Note: every value here is a machine-learned estimate of the named method's result; none was calculated or measured. Some random noise has been added.

Q: What is the ML-estimated r2SCAN solute segregation energy (energy with the dopant at its preferred interface site less that with it in the semiconductor) for an extra vanadium atom between lattice sites at the interface of SiGe(110) with an overlayer of Cr3Si (remark: an idealized interface)? A: about -3.5 eV.
When interstitial Cu at the interface of amorphous ScTaO4 on Si(001) (remark: an idealized interface; a learned potential made the glass) is treated with ML-estimated r2SCAN, the interfacial segregation energy is -0.3 eV.
The predicted interfacial segregation energy (energy at the preferred interface site, taking the semiconductor interior as zero) for an interface between Tl and Ge(110) containing S occupying one Ge site (remark: an idealized interface), using ML-estimated r2SCAN, is -2.3 eV.
For the Ga-on-Si substitution where K meets SiGe(110) (remark: an idealized interface), the ML-estimated r2SCAN segregation energy (negative when the best interface site is more stable than a site inside the semiconductor) is -1.2 eV.
ML-estimated r2SCAN predicts the segregation energy (dopant energy at the best interface site minus that inside the semiconductor) for the VN/Si(111) interface with interstitial H (remark: an idealized interface) to be -0.6 eV.
Applied to substitutional Ga on the Si site at the Si(001) face beneath a layer of W (bcc) (remark: an idealized interface), ML-estimated r2SCAN gives the interfacial segregation energy (energy at the preferred interface site, taking the semiconductor interior as zero) as -0.8 eV.
With ML-estimated r2SCAN, the minimum segregation energy (interface minus semiconductor interior, at the most favourable site) for the Sc_i defect at the buried interface of Zn (hcp)-covered Si(001) (remark: an idealized interface) is -2.07 eV.
The dopant segregation energy (best interface site relative to the semiconductor interior, negative if the interface is preferred) for the W_i defect at the buried interface of TiCu2Al-covered Si(111) (remark: an idealized interface), according to ML-estimated r2SCAN, is about -2.4 eV.
Q: What is the ML-estimated r2SCAN solute segregation energy (energy with the dopant at its preferred interface site less that with it in the semiconductor) for an extra Na atom between lattice sites at the interface of Er5Si3 (Mn5Si3 type) on Si(111) (remark: an idealized interface)? A: -1.77 eV.
